Task: estimate the ML-DFT (r2SCAN) result for La3PO6 (Pnma).
Answer: formation energy per atom -3.35 eV/atom

Task: estimate the ML-DFT (r2SCAN) result for amorphous 68.6SiO2–10.1Sc2O3–8.3Al2O3–13TiO2 (mol%) (remark: a learned potential made the glass).
Answer: estimated band gap including tail states 3.38 eV

Task: estimate the ML-r2SCAN+rVV10 with HSE06 band edges result for SiO2 (101) [P4_12_12] with a Cs2S (001) [Pnma] overlayer.
Answer: band offset VBM(Cs2S) − VBM(SiO2) 4.50 eV

Q: What does ML-DFT (r2SCAN) give for Pb2YHf (I4/mmm)?
A: The formation energy per atom is -0.35 eV/atom.

Q: What does an ML model of a learned potential give for amorphous 50.5Al2O3–29.7Ta2O5–19.8SiO2 (mol%)?
A: The density is 4.64 g cm⁻³.

Task: estimate the ML-DFT (r2SCAN) result for a dilute Y dopant in Ir (Fm-3m).
Answer: impurity solution energy relative to its pure element -0.72 eV

Q: What does ML-r2SCAN with HSE06 band edges give for Tm on Mg's site in MgBeS2 (I-42d) (in the growth that favours it most) (remark: further charges may be stable)?
A: The defect formation energy E^f for a mid-gap Fermi level is 0.67 eV.

Task: estimate the ML-r2SCAN+rVV10 result for amorphous Ta36Ga35Si29 oxide (remark: a learned potential made the glass).
Answer: density 5.12 g cm⁻³